Calculated results with some random noise added

formula, space group, system, method, remark, result
α-Al2O3, R-3c, C on Al's site next to Ti on Al's site, approximate hybrid DFT (HSE06), C_Al–Ti_Al(-4) has rearranged away from the named sites; the host may rearrange around C_Al–Ti_Al(-4); the host may rearrange around C_Al(-3), complex binding energy (isolated defects minus complex) for C_Al^{3-} + Ti_Al^{-} → (C_Al–Ti_Al)^{4-} 1.03 eV
diamond cubic elemental silicon, -, In on a lattice site complexed with interstitial O, approximate hybrid DFT (HSE06), -, "complex binding energy (isolated defects minus complex) for p-type limit, E_F = E_v 0.47 eV"
bixbyite diindium trioxide, -, substitutional C impurity at the O site complexed with a substitutional Ga impurity at the In site, approximate hybrid DFT (HSE06), C_O–Ga_In(+6) may not be converged; C_O(+6) may not be converged, complex binding energy (isolated defects minus complex) for Fermi level at the host's own trapped hole's level 1 eV
cubic carbon, #227, Ge on a lattice site complexed with Mg on a lattice site, approximate hybrid DFT (HSE06), -, complex binding energy (isolated defects minus complex) for Ge_C^{0} + Mg_C^{+} → (Ge_C–Mg_C)^{+} 2.12 eV
monoclinic hafnium(IV) oxide, -, substitutional In impurity at the Hf site complexed with a substitutional Ti impurity at the Hf site, approximate hybrid DFT (HSE06), -, complex binding energy (isolated defects minus complex) for neutral defects 0.17 eV
monoclinic ordered Hf0.5Zr0.5O2, #7, "substitutional Al impurity at the Hf site complexed with a substitutional La impurity at the Zr site, compositionally ordered alloy", approximate hybrid DFT (HSE06), Al_Hf–La_Zr(0) can rearrange into a lower defect; the host may rearrange around Al_Hf–La_Zr(0); Al_Hf–La_Zr can rearrange into a lower defect, complex binding energy (isolated defects minus complex) for Al_Hf^{0} + La_Zr^{0} → (Al_Hf–La_Zr)^{0} 1.58 eV
wurtzite zinc monoxide, -, substitutional Cl impurity at the O site complexed with a substitutional Na impurity at the Zn site, approximate hybrid DFT (HSE06), a level of Na_Zn may be missing, complex binding energy (isolated defects minus complex) for neutral defects 2.91 eV
monoclinic zirconium(IV) oxide, -, substitutional Cl impurity at the O site complexed with a substitutional Sr impurity at the Zr site, approximate hybrid DFT (HSE06), Cl_O–Sr_Zr(+1) has rearranged away from the named sites; the host may rearrange around Cl_O–Sr_Zr(+1); the host may rearrange around Sr_Zr(0), complex binding energy (isolated defects minus complex) for Cl_O^{+} + Sr_Zr^{0} → (Cl_O–Sr_Zr)^{+} 0.99 eV
tetragonal hafnium(IV) silicate, #141, substitutional B impurity at the Si site complexed with a substitutional Ti impurity at the Hf site, approximate hybrid DFT (HSE06), -, complex binding energy (isolated defects minus complex) for B_Si^{-} + Ti_Hf^{2-} → (B_Si–Ti_Hf)^{3-} -0.82 eV
beta-gallium sesquioxide, #12, substitutional C impurity at the O site complexed with a substitutional Li impurity at the Ga site, approximate hybrid DFT (HSE06), C_O–Li_Ga(+4) has rearranged away from the named sites; C_O(+5) may not be converged, complex binding energy (isolated defects minus complex) for Fermi level at the host's own trapped hole's level 5.73 eV
wurtzite gallium mononitride, -, substitutional As impurity at the N site complexed with a N monovacancy, approximate hybrid DFT (HSE06), -, complex binding energy (isolated defects minus complex) for As_N^{0} + V_N^{3+} → (As_N–V_N)^{3+} 0.37 eV
α-germanium, -, Si on a lattice site complexed with a vacancy, approximate hybrid DFT (HSE06), -, complex binding energy (isolated defects minus complex) for E_F = E_v + E_g/2 -0.59 eV
alpha-quartz silicon(IV) oxide, #154, substitutional Mg impurity at the Si site complexed with interstitial H, approximate hybrid DFT (HSE06), the host may rearrange around Mg_Si–H_i(+2); the host may rearrange around Mg_Si(+1); a lower state of Mg_Si(+1) may be missing, complex binding energy (isolated defects minus complex) for Mg_Si^{+} + H_i^{+} → (Mg_Si–H_i)^{2+} 1.21 eV
zincblende gallium monophosphide, -, substitutional Mg impurity at the Ga site complexed with a substitutional Mg impurity at the Ga site, approximate hybrid DFT (HSE06), -, complex binding energy (isolated defects minus complex) for neutral defects 0.18 eV
4H-SiC, P63mc, Sc on Si's site next to Ti on Si's site, approximate hybrid DFT (HSE06), -, complex binding energy (isolated defects minus complex) for Sc_Si^{-} + Ti_Si^{0} → (Sc_Si–Ti_Si)^{-} -0.08 eV
zinc-blende AlAs, F-43m, O on As's site next to Te on As's site, approximate hybrid DFT (HSE06), -, complex binding energy (isolated defects minus complex) for O_As^{+} + Te_As^{+} → (O_As–Te_As)^{2+} -0.07 eV